Estimates from a network trained on simulations for possibly hypothetical materials (not calculations).

1L-HfSe2 on an Au(111) electrode was studied in ML-r2SCAN+rVV10, where its work of separation without relaxation equals 0.58 J m⁻².